| Compound | Space group | Theory | Predicted band gap [eV] |
|---|---|---|---|
| KCoP | R3m | ML-HSE06+D3 | 0.0 |